Predictions of a model fitted to DFT for possibly hypothetical materials (not first-principles results):

Within ML-r²SCAN+U and HSE06, cubic Rb<sub>3</sub>Co<sub>2</sub>F<sub>7</sub> [No. 198] is found to have a hydrostatic charge coefficient d<sub>h</sub> (absolute value) of 0.08 pC/N.

tetragonal PrErZr<sub>2</sub>P<sub>4</sub> [No. 99] was studied in ML-r2SCAN meta-GGA, where its lowest Drude plasma frequency equals 4.25 eV.

Within ML-r2SCAN meta-GGA, orthorhombic TiRuSi [No. 62] is found to have an interband ε<sub>2</sub> at 2 eV of 26.7.

tetragonal Ba<sub>2</sub>NbSi<sub>3</sub>Tc<sub>2</sub>Au<sub>2</sub> [No. 123] was studied in ML-r2SCAN meta-GGA, where its interband ε<sub>2</sub> at 1 eV equals 19.2.

Within ML-r²SCAN+rVV10, non-crystalline (SiO<sub>2</sub>)<sub>0.385</sub>(HfO<sub>2</sub>)<sub>0.373</sub>(Al<sub>2</sub>O<sub>3</sub>)<sub>0.155</sub>(Y<sub>2</sub>O<sub>3</sub>)<sub>0.087</sub> (remark: a learned potential made the glass) is found to have a mean bond length ⟨d⟩ of 1.961 Å.

Within ML-r²SCAN+rVV10, 2H delafossite AgAlO<sub>2</sub>(10-10) covered by orthorhombic BaMgF<sub>4</sub>(010) is found to have a minimum interfacial distance of 2.13 Å.

Within ML-r²SCAN+rVV10, tetragonal InAlSeCl<sub>4</sub> [No. 82] is found to have a valence band DOS mass of 16.1 m₀.

tetragonal Mg<sub>2</sub>CuBi<sub>2</sub> [No. 139] was studied in ML-r2SCAN meta-GGA, where its ρ<sub>calc</sub> equals 7.30 g/cm3.

Within ML-r²SCAN+U, Cu2NiMnO4 [P2/m] is found to have an average volume per atom of 10.8 A^3/atom.

ZrTiNi6 [P63/mmc] was studied in ML-r2SCAN meta-GGA, where its speed of sound (transverse waves) equals 3.34 km s⁻¹.

O8 Pr1 Se2 Tl1 [P4/nnc] was studied in ML-r2SCAN meta-GGA, where its energy separation between the two lowest conduction bands equals 0.31 eV.

cubic Ag<sub>2</sub>Rh<sub>6</sub>Se<sub>2</sub>S<sub>3</sub> [No. 215] was studied in ML-r2SCAN meta-GGA (remark: probably metallic, and in good metals electrons carry most of the heat), where its lower limit of lattice thermal conductivity equals 0.739 W/m·K.